Neural-network predictions (not first-principles results).

According to ML-r2SCAN+U+rVV10, COBr (Pmmn, no. 59) has a modulus of elasticity of 20.8 GPa.
At the ML-MS2 level, RhAu₂ (Immm, no. 71) shows a modulus of elasticity of 114 GPa.
At the ML-r2SCAN+U level, LaNi(SO₄)(OH)₃ (Pnma, no. 62) shows a modulus of elasticity of 92 GPa.
According to ML-DFT (PBEsol), GaNbO4 (I41/a) has a modulus of elasticity of 183 GPa.
According to ML-DFT (PBEsol), CoFeGa4N6 (R-3m) has a modulus of elasticity of 278 GPa.
According to ML-r2SCAN meta-GGA, Mg₅TeSe₃S (P1, no. 1) has a modulus of elasticity of 47.1 GPa.
According to ML-r2SCAN+rVV10, InW₂N₃ (P6̄m2, no. 187) has a modulus of elasticity of 324 GPa.
According to ML-r2SCAN+rVV10, LiZn₂AlS₄ (Pmn2₁, no. 31) has a modulus of elasticity of 75 GPa.